Estimated by a model fitted to DFT

hafnium oxide (Pca21), nearest-neighbor Te_{O}–O_{i} pair; surrogate HSE06; binding energy of the complex for neutral pair from neutral constituents (positive means attraction): 1.62 eV
wurtzite gallium nitride, nearest-neighbor Ge_{Ga}–Ni_{Ga} pair; ML-HSE06; binding energy of the complex for neutral pair from neutral constituents (positive means attraction): 2.7 eV
wurtzite zinc oxide, nearest-neighbor Cl_{O}–P_{O} pair; ML-HSE06; binding energy of the complex for (Cl_{O}–P_{O})^{0} formed from Cl_{O}^{+1} + P_{O}^{-1} (positive means attraction): 0.46 eV
β-gallium oxide (C2/m), nearest-neighbor Li_{Ga}–Cr_{i} pair; surrogate HSE06; binding energy of the complex for (Li_{Ga}–Cr_{i})^{+3} formed from Li_{Ga}^{0} + Cr_{i}^{+3} (positive means attraction): 2.32 eV
c-silicon, nearest-neighbor B_{Si}–Re_{Si} pair; ML-estimated HSE06; binding energy of the complex for EF at midgap (positive means attraction): 0.82 eV
IGZO (P2/m), nearest-neighbor F_{O}–K_{Ga} pair, ordered alloy structure; ML-HSE06; binding energy of the complex for (F_{O}–K_{Ga})^{0} formed from F_{O}^{+1} + K_{Ga}^{-1} (positive means attraction): 1.23 eV
alpha-alumina (R-3c), nearest-neighbor In_{Al}–K_{i} pair; ML-predicted HSE06; binding energy of the complex for neutral pair from neutral constituents (positive means attraction): 0.99 eV
h-BN (P63/mmc), Zn on B's site next to Zr on B's site; estimated HSE06; binding energy of the complex for (Zn_{B}–Zr_{B})^{-1} formed from Zn_{B}^{-1} + Zr_{B}^{0} (positive means attraction): 0.52 eV
4H-silicon carbide (P63mc), nearest-neighbor Zn_{C}–Co_{i} pair; ML-HSE06; binding energy of the complex for (Zn_{C}–Co_{i})^{+1} formed from Zn_{C}^{0} + Co_{i}^{+1} (positive means attraction): 1.6 eV